Estimated by a model fitted to DFT

ML-predicted HSE06 predicts that Mg on Hf's site next to P on O's site in monoclinic HfO2 (space group P21/c) has a charge-conserving binding energy for Mg_Hf(-2) + P_O(+3) → Mg_Hf–P_O(+1) of 2.98 eV.